Rough figures, taken from calculations and perturbed at random

approximate HSE06 run on monoclinic HfO2, carbon replacing an oxygen atom next to titanium replacing a hafnium atom finished: location of ε(+2/-2) above the valence band edge = 2.72 eV